Ba₀.₅Pb₀.₅Hf₀.₂₅Sn₀.₇₅O₃/Sr₀.₅Pb₀.₅Sn₀.₇₅Ti₀.₂₅O₃, strained to BiInO₃ (001)
functional: an ML model of a dielectric-dependent hybrid with spin–orbit coupling
remark: this method failed a lab check
valence band step from Sr₀.₅Pb₀.₅Sn₀.₇₅Ti₀.₂₅O₃ to Ba₀.₅Pb₀.₅Hf₀.₂₅Sn₀.₇₅O₃: -0.39 eV

β-Ga₁.₅In₀.₅O₃/β-Al₀.₂₅In₀.₅Ga₁.₂₅O₃, strained to β-Ga₂O₃ (001)
functional: an ML model of a dielectric-dependent hybrid with spin–orbit coupling
remark: this method failed a lab check
valence band step from β-Al₀.₂₅In₀.₅Ga₁.₂₅O₃ to β-In₀.₅Ga₁.₅O₃: -0.07 eV

Pb₀.₅Ba₀.₅ZrO₃/CaSnO₃, strained to KTa₀.₅Nb₀.₅O₃ (001)
functional: an ML model of a dielectric-dependent hybrid with spin–orbit coupling
remark: this method failed a lab check
valence band step from CaSnO₃ to Ba₀.₅Pb₀.₅ZrO₃: 1.42 eV

PbZr0.25Sn0.75O3/PbTiO3 on PbZr0.25Sn0.75O3(001)
functional: an ML model of a dielectric-dependent hybrid with spin–orbit coupling
remark: this method failed a lab check
valence band step from PbTiO₃ to PbZr₀.₂₅Sn₀.₇₅O₃: -0.46 eV

PbSnO₃/SrHf₀.₅Zr₀.₅O₃, strained to BaSnO₃ (001)
functional: an ML model of a dielectric-dependent hybrid with spin–orbit coupling
remark: this method failed a lab check
valence band step from SrZr₀.₅Hf₀.₅O₃ to PbSnO₃: 0.91 eV

Sr₀.₅Ca₀.₅Zr₀.₅Ti₀.₅O₃/BaTiO₃, strained to SrTiO₃ (001)
functional: an ML model of a dielectric-dependent hybrid with spin–orbit coupling
remark: this method failed a lab check
valence band step from BaTiO₃ to Sr₀.₅Ca₀.₅Zr₀.₅Ti₀.₅O₃: -0.63 eV

Ba₀.₅Ca₀.₅Hf₀.₂₅Sn₀.₇₅O₃/BaSnO₃, strained to CaSnO₃ (001)
functional: an ML model of a dielectric-dependent hybrid with spin–orbit coupling
remark: this method failed a lab check
valence band step from BaSnO₃ to Ba₀.₅Ca₀.₅Hf₀.₂₅Sn₀.₇₅O₃: -0.02 eV

β-Ga₀.₅Al₁.₅O₃/β-AlGaO₃, strained to β-Al₀.₅In₀.₂₅Ga₁.₂₅O₃ (010)
functional: an ML model of a dielectric-dependent hybrid with spin–orbit coupling
remark: this method failed a lab check
valence band step from β-AlGaO₃ to β-Al₁.₅Ga₀.₅O₃: -0.13 eV

AgNbO3/SrHf0.25Sn0.75O3 on K0.5Na0.5NbO3(001)
functional: an ML model of a dielectric-dependent hybrid with spin–orbit coupling
remark: this method failed a lab check
valence band step from SrHf₀.₂₅Sn₀.₇₅O₃ to AgNbO₃: 1.46 eV

BiAlO₃/AgNbO₃, strained to KTaO₃ (001)
functional: an ML model of a dielectric-dependent hybrid with spin–orbit coupling
remark: this method failed a lab check
valence band step from AgNbO₃ to BiAlO₃: -0.25 eV

Bi₀.₅La₀.₅ScO₃/SrSnO₃, strained to SrTiO₃ (001)
functional: an ML model of a dielectric-dependent hybrid with spin–orbit coupling
remark: this method failed a lab check
valence band step from SrSnO₃ to La₀.₅Bi₀.₅ScO₃: 1.71 eV

Na₀.₅K₀.₅SbO₃/LaScO₃, strained to BaTi₀.₂₅Ge₀.₇₅O₃ (001)
functional: an ML model of a dielectric-dependent hybrid with spin–orbit coupling
remark: this method failed a lab check
valence band step from LaScO₃ to K₀.₅Na₀.₅SbO₃: -0.68 eV

KSbO3/Ba0.5Pb0.5TiO3 on SrTiO3(001)
functional: an ML model of a dielectric-dependent hybrid with spin–orbit coupling
remark: this method failed a lab check
valence band step from Ba₀.₅Pb₀.₅TiO₃ to KSbO₃: -1.44 eV

β-Al₁.₂₅In₀.₅Ga₀.₂₅O₃/β-AlGa₀.₅In₀.₅O₃, strained to β-Al₀.₅Ga₁.₅O₃ (001)
functional: an ML model of a dielectric-dependent hybrid with spin–orbit coupling
remark: this method failed a lab check
valence band step from β-AlIn₀.₅Ga₀.₅O₃ to β-Al₁.₂₅In₀.₅Ga₀.₂₅O₃: -0.15 eV

CaSn0.5Ti0.5O3/BaSn0.5Ge0.5O3 on SrTiO3(001)
functional: an ML model of a dielectric-dependent hybrid with spin–orbit coupling
remark: this method failed a lab check
valence band step from BaSn₀.₅Ge₀.₅O₃ to CaSn₀.₅Ti₀.₅O₃: -0.21 eV

SrZrO₃/LaY₀.₇₅In₀.₂₅O₃, strained to NdGaO₃ (001)
functional: an ML model of a dielectric-dependent hybrid with spin–orbit coupling
remark: this method failed a lab check
valence band step from LaIn₀.₂₅Y₀.₇₅O₃ to SrZrO₃: -0.51 eV

β-Al0.75Ga1.25O3/β-Al0.25In0.25Ga1.5O3 on β-AlGaO3(001)
functional: an ML model of a dielectric-dependent hybrid with spin–orbit coupling
remark: this method failed a lab check
valence band step from β-Al₀.₂₅In₀.₂₅Ga₁.₅O₃ to β-Al₀.₇₅Ga₁.₂₅O₃: -0.13 eV

CaTi₀.₅Hf₀.₅O₃/NaSb₀.₅Ta₀.₅O₃, strained to NdGaO₃ (001)
functional: an ML model of a dielectric-dependent hybrid with spin–orbit coupling
remark: this method failed a lab check
valence band step from NaTa₀.₅Sb₀.₅O₃ to CaHf₀.₅Ti₀.₅O₃: 0.59 eV

CaHfO₃/Y₀.₅La₀.₅ScO₃, strained to CaSnO₃ (001)
functional: an ML model of a dielectric-dependent hybrid with spin–orbit coupling
remark: this method failed a lab check
valence band step from La₀.₅Y₀.₅ScO₃ to CaHfO₃: -0.53 eV

SrTi₀.₂₅Sn₀.₇₅O₃/Ca₀.₅Pb₀.₅Zr₀.₅Hf₀.₅O₃, strained to Ba₀.₅Ca₀.₅Zr₀.₇₅Ti₀.₂₅O₃ (001)
functional: an ML model of a dielectric-dependent hybrid with spin–orbit coupling
remark: this method failed a lab check
valence band step from Ca₀.₅Pb₀.₅Zr₀.₅Hf₀.₅O₃ to SrSn₀.₇₅Ti₀.₂₅O₃: -1.40 eV

β-Al₀.₂₅In₀.₂₅Ga₁.₅O₃/β-In₀.₅Al₁.₅O₃, strained to β-Al₀.₅In₀.₅GaO₃ (001)
functional: an ML model of a dielectric-dependent hybrid with spin–orbit coupling
remark: this method failed a lab check
valence band step from β-Al₁.₅In₀.₅O₃ to β-Al₀.₂₅In₀.₂₅Ga₁.₅O₃: 0.35 eV

β-In0.5Ga1.5O3/β-Al1.5In0.5O3 on β-Al0.75In0.5Ga0.75O3(010)
functional: an ML model of a dielectric-dependent hybrid with spin–orbit coupling
remark: this method failed a lab check
valence band step from β-Al₁.₅In₀.₅O₃ to β-In₀.₅Ga₁.₅O₃: 0.26 eV

Sr₀.₅Ba₀.₅HfO₃/PbHfO₃, strained to SrHfO₃ (001)
functional: an ML model of a dielectric-dependent hybrid with spin–orbit coupling
remark: this method failed a lab check
valence band step from PbHfO₃ to Ba₀.₅Sr₀.₅HfO₃: -1.22 eV

SrSnO₃/CaZrO₃, strained to Sr₀.₅Pb₀.₅SnO₃ (001)
functional: an ML model of a dielectric-dependent hybrid with spin–orbit coupling
remark: this method failed a lab check
valence band step from CaZrO₃ to SrSnO₃: -0.21 eV